ML estimates for possibly hypothetical materials

Calculations on BiEr₄AsS₂ (No. 10) with ML-r2SCAN+rVV10 yield a volume-specific absorption cross-section σ_abs/V of a small sphere in H₂O (700–1350 nm) of 14.6 μm²/μm³.

Calculations on Co₁₂Ge₃BiAs₂ (No. 36) with ML-r²SCAN yield a volume-specific absorption cross-section σ_abs/V of a small sphere in H₂O (700–1350 nm) of 4.18 μm²/μm³.